Estimates from a network trained on simulations for known or invented materials (not simulated directly)

With ML-r²SCAN+rVV10, we obtain for monolayer PtTe2 on VTe2 a work of separation without relaxation of 0.30 J/m^2.

With ML-r²SCAN+rVV10 with HSE06 band edges, we obtain for Fm-3m Pd(110) on Fm-3m Mg2Sn(111) (remark: this method failed a lab check) an n-type Schottky barrier height of 0.14 eV.

With ML-DFT (r2SCAN), we obtain for Ce12ScTi2Ni12Pt3 (space group #8) a formation energy of -0.46 eV per atom.

Calculations on a neutral Va_V center in V2Ru2C (space group #194) (under vanadium-rich conditions) with ML-DFT (r2SCAN) yield an E_form of 3.43 eV.

With ML-DFT (r2SCAN), we obtain for a (1 2 1)-oriented surface of Bi3S (space group #86) a work function φ of 4.02 eV.

With ML-r²SCAN with HSE06 band edges, we obtain for H-terminated diamond(001) with an Y overlayer (remark: this method failed a lab check) an n-type Schottky barrier height of 3.64 eV.

With ML-DFT (r2SCAN), we obtain for Sr4MgCd3In4Ag8 (space group #38) an estimated band-gap energy of 0.00 eV.

Calculations on melt-quenched amorphous Co0.83P0.09Ca0.08 with ML-DFT (r2SCAN) (remark: a learned potential made the glass) yield a mass density (ρ) of 7.35 g cm⁻³.

With ML-DFT (r2SCAN), we obtain for AlGa2Sn8Os2 (space group P212121) an incompressibility of 85 GPa.

Calculations on a Mo_Hf center in Y2Hf2O5Se2 (space group #139) with ML-r²SCAN with HSE06 band edges (remark: further charges may be stable) yield a trap level Et − Ev (0/−1) of 1.85 eV.

With ML-r²SCAN+rVV10, we obtain for a (2 0 -1)-oriented surface of LiTlZnTe2 (space group #12) a surface energy γ of 0.27 J/m^2.

With ML-r²SCAN on a learned potential's paths, we obtain for O vacancy hopping in BaTi4BeCd6O16 (space group #15) (ion charge: -2, path: the easiest) a migration energy ΔEm of 0.66 eV.

Calculations on BrCl3 (space group #62) with ML-HSE06+D3 yield a formation energy of -0.13 eV per atom.

Calculations on C4H20B6N2O14 (space group P-1) with ML-hybrid DFT (HSE06) yield an electronic dielectric constant of 2.32.

Calculations on Y5Pd4Ir (space group #123) with ML-DFT (r2SCAN) yield a plasma frequency of 5.43 eV.

With ML-r²SCAN+rVV10, we obtain for amorphous In74Sn26 oxide (remark: a learned potential made the glass) a mass density (ρ) of 6.82 g cm⁻³.